Estimates, from a fitted model

Table. ML-estimated Poisson's ratio ν.
R-3m Al6As 0.28
Mn3Sb1.99Se0.01 0.29
FePd2 0.34
C1 Pd3 0.37
AlFe2Ni9 0.30
Gd2Ti1.7Zr0.3O7 0.28
N1 Ta4 Ti2 V3 0.30
Bi0.5Sn0.5 0.35
Ga2 N2 O11 Yb2 0.31
STiV 0.25
B1 Cl3 I6 Mg3 0.29
LiNb0.97Cr0.03F6 (R-3, no. 148) 0.09
C3 N2 Si3 Zr2 0.23
Sr0.92Ni4N6.84Sn5.16 0.27
Rh3 Sn1 0.34
Ca1 Fe5 (P6/mmm, no. 191) 0.27
Bi1.22Sb0.78Te3 0.27
Ca1 Na6 Te4 0.26
LiNd2Ge4B2 0.24
B0.36C1.44Mn3Ni1.1 0.28
ordered Hf0.5Ti1.5SiC 0.21
P21/c MgC4N9H5 0.31
S0.04O0.96 0.29
Cu1 In1 O4 Si4 0.26